Machine-learning estimates for known or invented materials

1. ZrS2 monolayer supported on VSe2: ML-r2SCAN+rVV10 with HSE06 band edges (remark: this method failed a lab check) Schottky barrier Φn 0.34 eV
2. Ca7AlCoPb7O16 (space group P21/c): ML-r2SCAN+U G 31.3 GPa
3. tetragonal ErCuSb2 (space group P4/nmm), neutral V(Cu) center, Cu-rich chemical potentials: ML-DFT (PBEsol) ΔEf 0.15 eV
4. orthorhombic MgSeO4 (magnesium selenate) (space group Cmcm), Cu(Mg) center: ML-HSE06 hybrid DFT (remark: further charges may be stable) transition level ε(0/+) measured from the VBM 0.42 eV
5. triclinic Nb5AlB2C2 (space group P-1), Al diffusion via vacancies, path: the easiest: ML-r2SCAN on a learned potential's paths Em 1.03 eV
6. triclinic Sc2Te2S (space group P-1): ML-r2SCAN+rVV10 G 28.8 GPa
7. α-In2Se3 monolayer (tetrahedral In down) supported on Ni(100): ML-r2SCAN+rVV10 with HSE06 band edges (remark: this method failed a lab check) Schottky barrier Φn 0.23 eV
8. Ti(0001) on Zr-ended CaZrO3(010) (orthorhombic perovskite structure): ML-r2SCAN+rVV10 with HSE06 band edges Schottky barrier Φn 1.28 eV
9. F-43m SiC(110) with a P4/mmm MnIr(112) overlayer: ML-r2SCAN+rVV10 (remark: this method failed a lab check) interfacial work of separation 3.65 J m⁻²
10. junction between GaAs and In0.375Al0.0625Ga0.5625As0.125P0.875 on a (001) GaAs substrate: ML-HSE06 with spin–orbit coupling (remark: this method failed a lab check) ΔEc (In0.375Al0.0625Ga0.5625As0.125P0.875 relative to GaAs) 0.23 eV
11. (001)-oriented triclinic SrPd6HgIn4 surface (space group P-1): ML-r2SCAN meta-GGA work function Φ 3.81 eV
12. monoclinic Na3LaPu2Te6 (space group C2/m): ML-r2SCAN+rVV10 predicted band-gap energy 0.70 eV
13. orthorhombic YbPdIn4 (space group Cmcm): ML-r2SCAN meta-GGA formation enthalpy -0.54 eV atom⁻¹
14. monoclinic Na3LiEu4V16O48 (space group Pm): ML-r2SCAN meta-GGA (remark: without LO-TO splitting) ω_max(Γ) 1055 cm⁻¹
15. tetragonal HfSi2O6 (space group P42/mnm): ML-r2SCAN meta-GGA average LTC at 300 K excluding isotope scattering, from r2SCAN Boltzmann transport calculations 13.0 W/(m K)
16. monoclinic Rb2AlTaO5 (space group Cc): ML-r2SCAN meta-GGA formation enthalpy -2.79 eV atom⁻¹
17. monoclinic AuSb2Lu2 (space group C2/m): ML-r2SCAN+rVV10 formation enthalpy -0.93 eV atom⁻¹
18. monoclinic CuAs2 (space group P21/c), neutral V(As) center, As-rich chemical potentials: ML-r2SCAN+rVV10 ΔEf 1.69 eV
19. orthorhombic Cd4SeS3 (space group Pmn21), As(i) center: an ML model of the study of a defect (r2SCAN, against HSE06's band edges) (remark: further charges may be stable) defect formation energy for a midgap Fermi level, minimized over the allowed atomic chemical potentials 2.27 eV
20. (101)-oriented tetragonal BaPd3Sn surface (space group I4mm): ML-r2SCAN+rVV10 surface energy σ 1.05 J m⁻²
21. triclinic Y5Zn2Bi6I3O17 (space group P-1): ML-r2SCAN meta-GGA G 23.9 GPa
22. orthorhombic LiPbCl3 (space group Cmcm): ML-r2SCAN+rVV10 predicted band-gap energy 4.04 eV
23. tetragonal MgWO4 (magnesium tungsten oxide) (space group I41/amd): ML-r2SCAN+U and HSE06 low-frequency dielectric constant 8.9
24. trigonal Ba3H6Se2S4 (space group P-3m1): ML-r2SCAN+rVV10 low-frequency dielectric constant 9.1
25. monoclinic C12H6Br4 (space group C2/c): ML-r2SCAN+rVV10 effective hole mass 4.0 m0
26. SrPbAs2Se6 (space group P21/c): ML-r2SCAN+rVV10 predicted band-gap energy 1.35 eV
27. triclinic RbMn4CoPdF20 (space group P-1): ML-r2SCAN+U predicted band-gap energy 0.61 eV
28. triclinic Cd4MnFe4Al6S20 (space group P1): ML-DD-RSH-CAM with spin-orbit coupling predicted band-gap energy 2.86 eV
29. monoclinic Ir3Zn22 (space group Pc): ML-r2SCAN meta-GGA plasma energy ħω_p 3.83 eV
30. monoclinic YScSe3 (space group C2/m), Sr(Y) center, in the growth regime where the defect forms most readily: ML-r2SCAN+rVV10 with HSE06 band edges (remark: further charges may be stable) formation energy (EF = Eg/2) 0.74 eV
31. Na2Li3Sc5O10 (space group Fdd2): ML-r2SCAN+rVV10 (remark: without LO-TO splitting) ω_max(Γ) 676 cm⁻¹
32. (102)-oriented tetragonal LiAg2AsO4 surface (space group I-4): ML-r2SCAN meta-GGA ionization energy 5.84 eV